Learned estimates of DFT results (not first-principles results):

With ML-HSE06 + SOC, we obtain for Cd0.0625Zn0.9375O/In0.1875Al0.0625Ga0.75N on GaN(0001) (remark: this method failed a lab check) a conduction band discontinuity ΔE_c (positive if higher in In0.1875Al0.0625Ga0.75N) of 0.07 eV.
Calculations on In0.0625Al0.125Ga0.8125N/Al0.5Ga0.5N on ZnO(0001) with ML-HSE06 + SOC (remark: this method failed a lab check) yield a conduction band discontinuity ΔE_c (positive if higher in Al0.5Ga0.5N) of 0.57 eV.
Calculations on the GaAs/GaP heterojunction on GaP(110) with ML-HSE06 + SOC (remark: this method failed a lab check) yield a conduction band discontinuity ΔE_c (positive if higher in GaP) of 0.27 eV.
With ML-HSE06 + SOC, we obtain for the Ge/AlP heterojunction on GaAs(001) (remark: this method failed a lab check) a conduction band discontinuity ΔE_c (positive if higher in AlP) of -0.44 eV.